These calculated values have been blurred a little, so none is exact

Within approximate HSE, the complex formed by Si incorporated on the Hf sublattice and La incorporated on the Hf sublattice in m-hafnium oxide (remark: the host may rearrange around La_Hf–Si_Hf(+2)) is found to have a transition level above valence band (+2/0) of 0.75 eV.